- AlGaSb2(001) with a Ru overlayer: ML-r²SCAN interfacial energy 0.90 J/m²
- Ge(110) with a LaOs2 overlayer: ML-r²SCAN interfacial energy -1.04 J/m²
- TaNi3 on ZnO(000-1): ML-r²SCAN interfacial energy 0.53 J/m²
- GaN(000-1) with an ErSb overlayer: ML-r²SCAN interfacial energy 0.65 J/m²
- GaN(000-1) with an Au2Ga overlayer: ML-r²SCAN interfacial energy 0.95 J/m²
- diamond(111) with a HfGa3 overlayer: ML-r²SCAN interfacial energy 3.04 J/m²
- BePd on AlN(000-1): ML-r²SCAN interfacial energy 1.61 J/m²
- SiGe(110) with a Pt overlayer: ML-r²SCAN interfacial energy -3.57 J/m²
- Si(110) with a ScNi2Ga overlayer, with Sb segregation: ML-r²SCAN interfacial energy 0.17 J/m²
- c-BN(001) with a CrB overlayer: ML-r²SCAN interfacial energy 4.97 J/m²
- β-Ga2O3(001) with a HfIr3 overlayer: ML-r²SCAN interfacial energy 0.98 J/m²
- Ru2Si on ZnO(0001): ML-r²SCAN interfacial energy 1.17 J/m²
- Ga2AsP(001) with an Au overlayer: ML-r²SCAN interfacial energy 0.57 J/m²
- ZnO(0001) with a HfNi2Si2 overlayer: ML-r²SCAN interfacial energy -1.69 J/m²
- O-terminated diamond(111) with a NbZn3 overlayer: ML-r²SCAN interfacial energy -3.36 J/m²
- CdS(0001) with a PdZn overlayer: ML-r²SCAN interfacial energy 0.83 J/m²